Machine-learning estimates, not calculations

## Fm-3m TiN(100) on Pnma Nb2C(100)
ML-estimated r²SCAN+rVV10 results
work of separation: 3 J/m²

## P4/nmm HfSiS(001) on I4/mcm barium ditelluride (101)
ML-estimated r²SCAN+rVV10 results
remark: this method failed a lab check: work of separation
work of separation: 0.4 J/m²

## P4/mmm iron platinum (100) on Fm-3m actinium(110)
ML-estimated r²SCAN+rVV10 results
work of separation: 3.2 J/m²

## film of thallium(0001) on molybdite-structured molybdenum trioxide (100)
ML-estimated r²SCAN+rVV10 results
remark: this method failed a lab check: a work of adhesion's change between two substrates
work of separation: 0.8 J/m²

## P6<sub>3</sub>/mmc nickel antimonide (10-10) on Fm-3m yttrium dodecaboride (110)
ML-estimated r²SCAN+rVV10 results
work of separation: 2.1 J/m²

## P2<sub>1</sub>/m PbTi<sub>3</sub>O<sub>7</sub>(101) on Fd-3m silicon(111)
ML-estimated r²SCAN+rVV10 results
work of separation: 1.5 J/m²

## I41/amd Zr9S2(001) on I4/mmm HfH2(112)
ML-estimated r²SCAN+rVV10 results
work of separation: 2.8 J/m²

## Imm2 Cu<sub>2</sub>SnTe<sub>3</sub>(101) on R-3m thallium bismuth sulfide (0001)
ML-estimated r²SCAN+rVV10 results
remark: this method failed a lab check: work of separation
work of separation: 0.3 J/m²